Estimated by a model fitted to DFT

compound & method & remark & work of separation [J/m²] \\
\hline
Ti$_5$Si$_4$(100) on top of V$_3$Ge(111) & ML-estimated r2SCAN+rVV10 & - & 4.5 \\
YMg(111) on top of Ta(110) & ML-estimated r2SCAN+rVV10 & - & 2.5 \\
PtP$_2$(100) on top of MgGeAs$_2$(100) & ML-estimated r2SCAN+rVV10 & - & 1.5 \\
Mo(100) on top of tetragonal MoO$_2$(001) & ML-estimated r2SCAN+rVV10 & - & 3.5 \\
CoCr$_2$O$_4$(111) on top of NaBiO$_3$(0001) & ML-estimated r2SCAN+rVV10 & - & 0.4 \\
Li(110) on a LiAlO$_2$(100) substrate & ML-estimated r2SCAN+rVV10 & this method failed a lab check: a work of adhesion's change between two substrates & 0.5 \\
PtIn$_2$(111) on top of CaF$_2$(111) & ML-estimated r2SCAN+rVV10 & this method failed a lab check: work of separation & 0.3 \\
NdB$_6$(111) on top of TaSe$_3$(10-1) & ML-estimated r2SCAN+rVV10 & - & 0.5 \\